According to ML-HSE06 + spin-orbit coupling, the interface of Cd0.6875Hg0.3125S with In0.625Al0.375As0.5P0.5 (substrate: InP(001)) has a predicted bandgap of Hg0.3125Cd0.6875S of 1.45 eV. At the ML-r²SCAN+rVV10 level, Fr2Cs6Ag3As2P2Pt (Amm2) shows an energy offset between the first and second valence bands of 0.388 eV. At the ML-r²SCAN+U shifted to the HSE06 gap level, MgMn3FeO8 (C2/m) shows a photovoltaic efficiency limit of a 0.5 μm film from direct optical transitions of 6.5 %. According to ML-r²SCAN+rVV10, Be(0001) on a rutile-structured TiO2(110) substrate (remark: this method failed a lab check) has a work of adhesion Wad (at most 2γ_metal) of 1.30 J/m². According to ML-DFT (r2SCAN), La2Rh5GeB2 (P4/mbm) has an average acoustic velocity of 2.78 km s⁻¹. At the ML-DFT (r2SCAN) level, Ca2MgPt2 (P4/mbm, No. 127) shows an rms Fermi velocity ⟨v_F²⟩^(1/2) of 6.46 ×10⁵ m/s. At the ML-DFT (r2SCAN) level, BaGaB3O7 (Cmme, No. 67) shows a polaronic binding energy of a hole of 368 meV. At the ML-DFT (r2SCAN) level, YRu2Ga2 (I4/mmm, No. 139) shows a vibrational Helmholtz energy A_vib at 298 K of -25 meV per atom. According to ML-DFT (r2SCAN), Ta4PtB (P4/mcc, No. 124) has an elastic tensor component C44 of 128.6 GPa. According to ML-r²SCAN+rVV10, Al3Sc(111) on a ReO3(110) substrate (remark: this method failed a lab check) has a work of adhesion Wad (at most 2γ_metal) of 2.13 J/m². At the ML-r²SCAN + spin-orbit coupling level, C10H22N4O10 (C2, No. 5) shows a hole-band spin splitting of 0.01 meV. At the ML-r²SCAN+rVV10 level, CuTaTe6 (Pmm2, No. 25) shows an rms Fermi velocity ⟨v_F²⟩^(1/2) of 4.82 ×10⁵ m/s. According to ML-r²SCAN shifted to the HSE06 gap, Sc4O(AsO4)2 (Pnma, No. 62) has a direct absorption coefficient at 589 nm of 0.0 per μm. At the ML-r²SCAN + spin-orbit coupling level, Na3TeS3I (R3m, No. 160) shows a spin-orbit-induced spin splitting in the conduction band of 11.6 meV. According to ML-DFT (r2SCAN), LaZnAlGe2 (P3m1, No. 156) has a reflectivity (550 nm) of 45.8 %. At the ML-DFT (r2SCAN) level, dyscrasite (Ag3Sb) (Pmm2, No. 25) shows a spectral extent of optical hyperbolicity of 0.000 eV. According to ML-r²SCAN+rVV10, against HSE06's band edges, the H_i defect in SnS (Pca2_1, No. 29) has a deepest defect level measured from the nearest band edge of 0.372 eV. According to ML-DFT (r2SCAN), ZrBi2 (I4/mmm) has a ρλ figure of merit along the worst transport axis of 34.9 ×10⁻¹⁶ Ω m². At the ML-HSE06, of the electrons alone, at long wavelengths level, Gd2ScFeO6 (P21/c) shows a refractive index (RI) of 2.14. At the ML-DFT (r2SCAN) level, Y4ZnTc2Ge2Ru2 (P3, No. 143) shows a transverse acoustic velocity of 2.40 km s⁻¹. At the ML-r²SCAN+rVV10 level, Cd(0001) on a WB(112) substrate (remark: this method failed a lab check) shows a contact angle θ of 0 deg. At the ML-DFT (r2SCAN) level, TaNb2Bi3O12 (I41md) shows a maximum energy harvesting figure of merit of 4.39 GPa. At the ML-r²SCAN+rVV10 shifted to the HSE06 gap level, Rb3La2AcO6 (C2/m) shows a predicted excess of the optical onset over the energy gap of 0.208 eV. According to ML-DFT (r2SCAN), Pa2Sb2S5O5 (P-31m) has a mass density of 5.46 g/cm^3. At the ML-DFT (r2SCAN) level, Ni2PdZn3 (P4/mmm, No. 123) shows a N(EF) of 0.285 per eV per atom. At the ML-DFT (r2SCAN) level, Mg2Nb2O7 (I4/mmm, No. 139) shows an electron density-of-states effective mass of 1.26 m_0. According to ML-r²SCAN+U shifted to the HSE06 gap, 6H-perovskite Ba3MgSb2O9 has a n⊥c (λ = 589 nm) of 1.92. At the ML-DFT (r2SCAN) level, Ca2Sc2Pb2O (I4/mmm) shows an elastic anisotropy (universal index) of 0.54. At the ML-DFT (r2SCAN) level, La5Ru2Zn2 (Cmce, No. 64) shows a predicted band gap including spin-orbit coupling of 0.00 eV. According to ML-r²SCAN+rVV10, C11H11SnNO5 (R32, No. 155) has a hole density-of-states effective mass of 9.7 m_0. According to ML-r²SCAN+rVV10, La4PtNSe2 (P2/m, No. 10) has a reflectivity (550 nm) of 18.1 %. At the ML-r²SCAN+U+rVV10 and HSE06 level, RbZnBr3 (P6_3/mmc, No. 194) shows a below-gap reflectance of 0.081.